| compound | symmetry | case | method | remark | result |
|---|---|---|---|---|---|
| TmV3CdB6 (110) surface | Ama2, #40 | - | an ML model of the study of adsorption in HSE06 (starting from r2SCAN's structures) | - | adsorption energy of H by HSE06 -1.15 eV |
| Rh2NiHg (213) surface | I4/mmm, #139 | - | ML-DFT (r2SCAN) | - | work function 4.57 eV |
| amorphous Si13Te65S22 | - | - | ML-DFT (r2SCAN) | a learned potential made the glass | static dielectric constant 22.5 |
| Ti0.81Pb0.1In0.09O1.86 glass | - | - | ML-DFT (r2SCAN) | a learned potential made the glass | static dielectric constant 30.6 |
| Al0.8125Ga0.1875As0.9375Sb0.0625–InGaP (In content 62.5%) heterointerface, (001) orientation, at the in-plane lattice constant of GaP | - | - | ML-HSE06 + spin-orbit coupling | this method failed a lab check | hole barrier from the first layer into the second 0.16 eV |
| copper zinc germanium selenide | I-42m, #121 | Zn-on-Ge antisite defect | ML-r2SCAN+rVV10 with HSE06 band edges | further charges may be stable | transition level above valence band (0/-1) 0.04 eV |
| Ti2WO6 | P-1, #2 | - | ML-r2SCAN+U | - | hole mass 2.77 m_e |
| Cs21Ho2Zn7SnI37 | Pnma | - | ML-hybrid DFT (HSE06) | 4f levels left out | predicted band gap 2.94 eV |
| TaRh3/AlN(000-1) | - | - | ML-DFT (r2SCAN) | - | interface energy 2.37 J/m² |
| Pnma Sb2S3(100) on I-42d CdGeAs2(100) | - | - | ML-r2SCAN+rVV10 | this method failed a lab check | work of separation 0.37 J/m² |
| NiS(10-11) [R3m] contact to MgB9N(0001) [R-3m] | - | - | ML-r2SCAN+rVV10 with HSE06 band edges | this method failed a lab check | electron barrier 1.32 eV |
| ML TiS3 in contact with Pd(110) | - | - | ML-r2SCAN+rVV10 with HSE06 band edges | this method failed a lab check | electron barrier 0.35 eV |
| Y3PtAl5 | P-62m, #189 | - | ML-DFT (r2SCAN) | - | energy of formation -0.82 eV/atom |
| GaN/amorphous Er2Ge2O7 interface | - | - | ML-r2SCAN with hybrid band edges | a learned potential made the glass; this method failed a lab check; 4f levels left out | electron barrier 1.35 eV |
| CuNi4IrO7 | Pnn2, #34 | - | ML-r2SCAN+U | without LO-TO splitting | top optical phonon 634 cm-1 |
| Mg8Ni3Mn2O13 | Cm, #8 | - | ML-r2SCAN+U | - | bulk modulus 173 GPa |
| Cd2TeO5 | C2/c, #15 | - | ML-DFT (r2SCAN) | - | energy of formation -1.24 eV/atom |
| LaPd2In3 (21-31) surface | P6/mmm, #191 | - | ML-DFT (r2SCAN) | - | work function 3.93 eV |
| Na2PSeS2 | C2/m, #12 | Na-on-S antisite defect | ML-hybrid DFT (HSE06) | further charges may be stable | transition level above valence band (0/-1) 2.11 eV |
| Zr5Si3/Ge(100) | - | - | ML-r2SCAN with HSE06 band edges | this method failed a lab check | electron barrier 0.50 eV |
| Ge/amorphous YNbO4 interface | - | - | ML-r2SCAN with hybrid band edges | a learned potential made the glass; this method failed a lab check | electron barrier 1.72 eV |
| ML α-In2Se3 (tetrahedral In down) in contact with CoSi2(110) | - | - | ML-r2SCAN+rVV10 with HSE06 band edges | this method failed a lab check | electron barrier 0.42 eV |
| Sn0.71In0.16Al0.09Zn0.04O1.84 glass | - | - | ML-DFT (r2SCAN) | a learned potential made the glass | static dielectric constant 14.5 |
| bilayer MoO(OH)2 | - | - | ML-r2SCAN+rVV10 | this method failed a lab check | work of separation 0.831 J/m² |